Within ML-r2SCAN meta-GGA, the neutral V_Mg defect in Mg-Mn-Cu compound Mg3Mn4Cu4 [Immm] (μ_Mg at the Mg-rich limit) is found to have a change in total magnetic moment of 0.19 μ_B.

The S_P defect in iridium diphosphide [P21/c] (at the chemical potential limit most favorable to the defect) was studied in ML-r²SCAN with HSE06 band edges (remark: further charges may be stable), where its ΔEf(q = +1) with the Fermi energy at the VBM equals -0.10 eV.